TiRu electrode on a-Al2O3 by ML-r²SCAN (remark: a learned potential made the glass; this method failed a lab check) => effective work function 3.92 eV